* triclinic Ti5Bi4Ca2O18 [P1]: ML-HSE06 ρ_calc 6.59 g/cm3
* monoclinic Sn5FeLa4O18 [Pm]: ML-r2SCAN ρ_calc 6.54 g/cm3
* orthorhombic Sn2CuPdSc2 [Pmc2_1]: ML-r2SCAN ρ_calc 7.01 g/cm3
* monoclinic Nb4CaO8 [P2_1/c]: ML-r2SCAN+U ρ_calc 5.52 g/cm3
* monoclinic Ta2MgCu2O8 [C2/m]: ML-r2SCAN+U ρ_calc 7.10 g/cm3
* monoclinic BeEuRbF6 [P2_1/m]: ML-r2SCAN ρ_calc 4.71 g/cm3
* Cu5Ge [R32]: ML-r2SCAN+rVV10 ρ_calc 9.06 g/cm3
* NiPHfTi2Mo18S41 [P1]: ML-r2SCAN ρ_calc 4.66 g/cm3
* hexagonal Cu3Pd2La [P6/mmm]: ML-r2SCAN ρ_calc 9.06 g/cm3
* trigonal Pb2GaYLiF11 [P312]: ML-r2SCAN ρ_calc 5.53 g/cm3
* monoclinic SrNb2O21P6 [C2/m]: ML-r2SCAN ρ_calc 3.05 g/cm3
* tetragonal InAu2Mg7 [I4/mmm]: ML-r2SCAN ρ_calc 5.25 g/cm3